Surrogate-model predictions for known or invented materials (not simulated directly).

We ran ML-r2SCAN on non-crystalline La–Zr–Al–O–N (34.7 at.% La, 4.7 at.% Zr, 3 at.% Al, 41.5 at.% O and 16.2 at.% N) (remark: a learned potential made the glass) and found that its ε_s is 27.3.
We ran ML-HSE06 on Mg on Ga's site in La3GaO6 (Cmc21) (remark: further charges may be stable) and found that its E(0/1-) - E_VBM is 0.82 eV.